Learned estimates of DFT results:

* TaW₃ (Immm, #71): ML-r²SCAN longitudinal sound speed 5.02 km/s
* Sr₂Fe₂As₃ (C2/m, #12): ML-r2SCAN+rVV10 longitudinal sound speed 4.11 km/s
* CuCl₂ (P1̄, #2): ML-r2SCAN+rVV10 longitudinal sound speed 3.23 km/s
* TiNb₂Te₄ (C2/m, #12): ML-r²SCAN longitudinal sound speed 4.16 km/s
* La₃Ru₂Cu (Cmmm, #65): ML-r²SCAN longitudinal sound speed 3.50 km/s
* DyFe2SiN (Cmcm): ML-r²SCAN longitudinal sound speed 5.86 km/s
* NbNi₂Sn₃As₃P₄ (I4̄m2, #119): ML-r2SCAN+rVV10 longitudinal sound speed 5.25 km/s
* Ba₃Rh₇Ti₂ (R3̄m, #166): ML-r²SCAN longitudinal sound speed 4.19 km/s
* YB₆ (Pm3̄m, #221): ML-r²SCAN longitudinal sound speed 8.72 km/s
* Rh₂TiGa (I4/mmm, #139): ML-r²SCAN longitudinal sound speed 6.00 km/s
* Pd2C (Pnnm): ML-r²SCAN longitudinal sound speed 4.87 km/s
* In₃Mo₂Pd (P4/mmm, #123): ML-r²SCAN longitudinal sound speed 4.48 km/s
* Bi9Pd13Rh (R-3): ML-r²SCAN longitudinal sound speed 3.41 km/s
* Ca₆Ag₅Ge (Immm, #71): ML-r²SCAN longitudinal sound speed 3.83 km/s
* Pd₂IrGa₄ (Pmma, #51): ML-r²SCAN longitudinal sound speed 4.56 km/s
* Sr₆PdIn₂ (P6̄2m, #189): ML-r²SCAN longitudinal sound speed 2.98 km/s
* Ca₄P₆N₁₂S (R3m, #160): ML-r²SCAN longitudinal sound speed 8.39 km/s
* TiIrS₄ (Cm, #8): ML-r2SCAN+U longitudinal sound speed 3.78 km/s
* Mn2GaGe2 (P-3m1): ML-r²SCAN longitudinal sound speed 4.46 km/s
* Ni₂La₈In (R3̄m, #166): ML-r²SCAN longitudinal sound speed 2.82 km/s
* Ga₄CO₄ (Cmc2₁, #36): ML-r²SCAN longitudinal sound speed 6.35 km/s
* Tb₆Ta₂₃ (Fm3̄m, #225): ML-r²SCAN longitudinal sound speed 3.89 km/s
* SrRu₂Zn₂Ta (Immm, #71): ML-r²SCAN longitudinal sound speed 4.09 km/s
* Co₂PtTe₆ (P3̄1m, #162): ML-r2SCAN+rVV10 longitudinal sound speed 3.21 km/s